Rough figures, taken from calculations and perturbed at random.

Based on approximate r²SCAN+rVV10 with HSE06 band edges, the conduction band offset Ec(SiC) − Ec(MgSiAs2) for the SiC(111)B [F-43m]/MgSiAs2(100) heterojunction is estimated at -0.4 eV.
Within approximate r²SCAN+rVV10 with HSE06 band edges, the conduction band offset Ec(Mo0.25W0.75Te2) − Ec(In2Se3-oct) for Mo0.25W0.75Te2 on In2Se3-oct (remark: unreliable, as it has next to no gap) comes to 1.61 eV.
Approximate r²SCAN+rVV10 with HSE06 band edges | CH/GaS bilayer (remark: this method failed a lab check: barrier for holes) | valence band offset Ev(GaS) − Ev(CH) | about -1.4 eV
As for AlGaN2(0001) covered by V3Ir (remark: this method failed its lab check), the Schottky barrier Φp with approximate r²SCAN with HSE06 band edges comes out at 3.12 eV.
Checked the approximate DFT (r2SCAN) migration energy (Em) parallel to [1 0 0] for P hopping between interstitial positions in ordered ferroelectric Hf0.5Zr0.5O2 (Pc, No. 7, q=+5) (remark: r2SCAN's barrier changed by -0.33 eV from the smaller supercell to the larger, so it may not be converged in the cell's size) and got 1.53 eV.
The approximate hybrid DFT (HSE06) functional places the charge-state transition level (+/-) under the CBM for a complex of a S-on-O substitution and the Cu interstitial in monoclinic hafnium oxide (P2_1/c, No. 14) (remark: a level of S_O–Cu_i may be missing) at about 0.91 eV.
The ΔE vs. main interface site (As site, GaAs atomic layer 1) obtained with approximate DFT (r2SCAN) for Te_As at the AlAs/GaAs(001) interface (1.56×10¹⁴/cm²) is about 0.02 eV.
In approximate r²SCAN+rVV10 with HSE06 band edges, the conduction band offset Ec(LaOCl) − Ec(BiClTe) associated with LaOCl/BiClTe bilayer is about 2.35 eV.
The entry for Cd on In's site next to N on P's site in zinc-blende InP (F-43m) records the approximate hybrid DFT (HSE06) complex binding energy (EF = Ev + Eg/2, energy cost of separating the pair) as about 0.04 eV.
Here the migration barrier in the (0 0 1) plane for diffusion of Zn-site Sc via Zn vacancies in wurtzite zinc oxide (P6_3mc, No. 186, q=-1) is given by approximate DFT (r2SCAN) as about 0.94 eV.
What does approximate DFT (r2SCAN) give for the interface segregation energy with respect to a bulk-like site in Si0.75Ge0.25 of Na in an interfacial interstitial site of the Si0.75Ge0.25/Si(001) heterostructure (1.69×10¹⁴/cm²) (remark: the alloy is an ordered stand-in)? about 0.02 eV.
